Approximate values from a learned model for possibly hypothetical materials (not simulated directly):

With ML-r2SCAN, we obtain for the amorphous ZrO2/Bi3Ni interface (remark: a learned potential made the glass; this method failed a lab check) an effective work function of 4.37 eV. Calculations on Co3Ni on amorphous ZrO2 with ML-r2SCAN (remark: a learned potential made the glass; this method failed a lab check) yield an effective work function of 4.37 eV. With ML-r2SCAN, we obtain for the amorphous Al2O3/RuAg interface (remark: a learned potential made the glass; this method failed a lab check) an effective work function of 4.13 eV. With ML-r2SCAN, we obtain for crystalline IrMo on amorphous Al2O3 (remark: a learned potential made the glass; this method failed a lab check) an effective work function of 4.77 eV. Calculations on the amorphous HfO2/AlBe interface with ML-r2SCAN (remark: a learned potential made the glass; this method failed a lab check) yield an effective work function of 3.46 eV. With ML-r2SCAN, we obtain for the amorphous Al2O3/AuY interface (remark: a learned potential made the glass; this method failed a lab check) an effective work function of 3.48 eV. Calculations on the amorphous HfO2/crystalline PdAlN2 interface, interfacial oxygen 2 nm⁻² with ML-r2SCAN (remark: a learned potential made the glass; this method failed a lab check) yield an effective work function of 4.41 eV. Calculations on the amorphous HfO2/crystalline IrPt interface with ML-r2SCAN (remark: a learned potential made the glass; this method failed a lab check) yield an effective work function of 5.28 eV.